Estimates for ideal, clean interfaces

Rh(100)/V₃Ge(100) stack | ML-estimated r2SCAN+rVV10 | interfacial work of separation: 5.58 J m-2
Mo₃B₂(110)/SnS(100) stack | ML-estimated r2SCAN+rVV10 (remark: this method failed a lab check: work of separation) | interfacial work of separation: 2.37 J m-2
Pa(101)/Zr₃O(11-23) stack | ML-estimated r2SCAN+rVV10 | interfacial work of separation: 3.64 J m-2
Sc(0001)/KCl(110) | ML-estimated r2SCAN+rVV10 (remark: this method failed a lab check: a work of adhesion's change between two substrates) | interfacial work of separation: 0.72 J m-2
Fd-3m YPt2(110) on I4/mmm Y2BiO2(101) | ML-estimated r2SCAN+rVV10 | interfacial work of separation: 1.86 J m-2
Ni₃Se₂(10-11)/ZrC(100) stack | ML-estimated r2SCAN+rVV10 | interfacial work of separation: 1.48 J m-2
BaNiF₆(11-20)/Ba₂PCl(10-14) stack | ML-estimated r2SCAN+rVV10 | interfacial work of separation: 2.45 J m-2
Im-3m Fe(110) on Pnma SnSe(100) | ML-estimated r2SCAN+rVV10 (remark: this method failed a lab check: work of separation) | interfacial work of separation: 1.89 J m-2
TaRu(110)/Sr₂Sn(101) stack | ML-estimated r2SCAN+rVV10 (remark: this method failed a lab check: work of separation) | interfacial work of separation: 2.27 J m-2
W(110)/TiSi(210) | ML-estimated r2SCAN+rVV10 (remark: this method has passed no lab check, and failed one on pairs that react) | interfacial work of separation: 4.19 J m-2
ZrGe(001)/Ta₆S(001) stack | ML-estimated r2SCAN+rVV10 | interfacial work of separation: 3.73 J m-2
La₂TiO₅(001)/perovskite CaSnO₃(100) stack | ML-estimated r2SCAN+rVV10 | interfacial work of separation: 1.66 J m-2
Pm-3m Sr3BiN(110) on Ia-3 Gd2O3(110) | ML-estimated r2SCAN+rVV10 | interfacial work of separation: 1.48 J m-2
Hf(10-10)/Ti₆Ge₅(010) stack | ML-estimated r2SCAN+rVV10 | interfacial work of separation: 3.61 J m-2
RhTe(10-10)/ErAs(100) stack | ML-estimated r2SCAN+rVV10 | interfacial work of separation: 0.79 J m-2
C2/m Ta2Te3(20-1) on Cmcm Zr3AlN(021) | ML-estimated r2SCAN+rVV10 | interfacial work of separation: 1.59 J m-2
MoN(10-10)/PdSe₂(001) stack | ML-estimated r2SCAN+rVV10 (remark: this method failed a lab check: work of separation) | interfacial work of separation: 1.54 J m-2
Ag(111)/AgInSe₂(101) stack | ML-estimated r2SCAN+rVV10 (remark: this method failed a lab check: work of separation) | interfacial work of separation: 0.96 J m-2
P4/mmm NbIr(101) on P21212 As2SO6(001) | ML-estimated r2SCAN+rVV10 (remark: this method failed a lab check: work of separation) | interfacial work of separation: 1.66 J m-2
Ni₃B(010)/TaAs₂(10-1) stack | ML-estimated r2SCAN+rVV10 | interfacial work of separation: 3.37 J m-2
Sr(10-11)/LaPb₃(110) stack | ML-estimated r2SCAN+rVV10 | interfacial work of separation: 1.52 J m-2
YRh₂(110)/SiGe(110) stack | ML-estimated r2SCAN+rVV10 (remark: this method failed a lab check: work of separation) | interfacial work of separation: 3.68 J m-2
C2/m Pt3Si(10-1) on Pm-3m MgPd(110) | ML-estimated r2SCAN+rVV10 | interfacial work of separation: 3.03 J m-2
Na(100)/PbS(111) stack | ML-estimated r2SCAN+rVV10 (remark: this method failed a lab check: work of separation) | interfacial work of separation: 0.9 J m-2